Surrogate-model predictions

{"formula": "PrPt₂(110) (Fd3̄m) with a ZrRu(110) (Pm3̄m) overlayer", "xc": "ML-predicted r2SCAN+rVV10", "work of separation [J/m²]": 3.58}
{"formula": "PbS(100) (Fm3̄m) with a C(0001) (P6₃/mmc) overlayer", "xc": "ML-predicted r2SCAN+rVV10", "remark": "this method failed a lab check: work of separation", "work of separation [J/m²]": 0.36}
{"formula": "CrB₄(001) (Pnnm) with a TiH₂(101) (I4/mmm) overlayer", "xc": "ML-predicted r2SCAN+rVV10", "work of separation [J/m²]": 3.32}
{"formula": "Cu₂HgGeS₄(001) (I4̄2m) with a ScPt₃(110) (Pm3̄m) overlayer", "xc": "ML-predicted r2SCAN+rVV10", "remark": "this method failed a lab check: work of separation", "work of separation [J/m²]": 1.98}